Estimated by a model fitted to DFT

ML-estimated r²SCAN+rVV10 gives Ta(110)/Si2N2O(010) (remark: this method failed its lab check) a work of separation of 2.91 J/m².
ML-estimated r²SCAN+rVV10 predicts that MgWO4(010)/BAs(100) has a work of separation of 0.98 J/m².
ML-estimated r²SCAN+rVV10 gives Na(110)/Sn-terminated CaSnO3(010) (remark: this method failed a lab check: a work of adhesion's change between two substrates) a work of separation of 1.79 J/m².
ML-estimated r²SCAN+rVV10 gives YPt3(111)/PtSi(011) a work of separation of 3.15 J/m².
ML-estimated r²SCAN+rVV10 gives Fm-3m Li2S(111) on P3121 BiPO4(0001) a work of separation of 0.8 J/m².
ML-estimated r²SCAN+rVV10 gives Ti(0001)/Nb3Sn(111) a work of separation of 4.21 J/m².
ML-estimated r²SCAN+rVV10 predicts that CoAl(110)/ScTaO4(010) (remark: this method failed a lab check: work of separation) has a work of separation of 0.94 J/m².
ML-estimated r²SCAN+rVV10 gives CuAu(101)/Mg2PN3(100) (remark: this method failed a lab check: work of separation) a work of separation of 1.22 J/m².
ML-estimated r²SCAN+rVV10 predicts that CsHgF3(100)/YF3(010) has a work of separation of 0.52 J/m².
ML-estimated r²SCAN+rVV10 gives Ir2Si(001)/Pd3Te2(021) a work of separation of 2.57 J/m².
ML-estimated r²SCAN+rVV10 gives NdHg(111)/NaHoS2(10-14) (remark: this method failed a lab check: work of separation) a work of separation of 1.19 J/m².
ML-estimated r²SCAN+rVV10 predicts that Pm-3m YbIn(110) on Pna21 ZnSiN2(010) (remark: this method failed a lab check: work of separation) has a work of separation of 1.84 J/m².
ML-estimated r²SCAN+rVV10 gives TiGa3(001)/Sr2TiO4(001) (remark: this method failed a lab check: work of separation) a work of separation of 2.09 J/m².
ML-estimated r²SCAN+rVV10 gives Cmcm ZrSi(001) on F-43m ZnTe(110) (remark: this method failed a lab check: work of separation) a work of separation of 1.05 J/m².
ML-estimated r²SCAN+rVV10 predicts that FePt(001)/Ca4P2O(001) (remark: this method failed a lab check: work of separation) has a work of separation of 1.75 J/m².
ML-estimated r²SCAN+rVV10 gives Fm-3m Co2MnGa(110) on Fm-3m SrSe(100) (remark: this method failed a lab check: work of separation) a work of separation of 0.96 J/m².
ML-estimated r²SCAN+rVV10 gives Ca4Sb2O(001)/P(010) a work of separation of 0.5 J/m².
ML-estimated r²SCAN+rVV10 predicts that W(110)/TaB(101) (remark: this method has passed no lab check, and failed one on pairs that react) has a work of separation of 4.78 J/m².
ML-estimated r²SCAN+rVV10 predicts that WSi2(110)/V3Sb(111) has a work of separation of 4.16 J/m².
ML-estimated r²SCAN+rVV10 predicts that Na(100)/Ba3MgNb2O9(10-12) (remark: this method failed a lab check: work of separation) has a work of separation of 0.66 J/m².
ML-estimated r²SCAN+rVV10 predicts that P4/nmm WO3(001) on Pm-3m CsCl(110) has a work of separation of 0.21 J/m².
ML-estimated r²SCAN+rVV10 gives LaMg3(111)/Mg3Sb2(0001) (remark: this method failed a lab check: work of separation) a work of separation of 1.41 J/m².
ML-estimated r²SCAN+rVV10 gives Cu3Au(111)/TaN-terminated Ta2N(10−11) (remark: this method has passed no lab check, and failed one on pairs that react) a work of separation of 2.5 J/m².
ML-estimated r²SCAN+rVV10 gives Mo3Ga(110)/KSmS2(10-14) (remark: this method failed a lab check: work of separation) a work of separation of 1.74 J/m².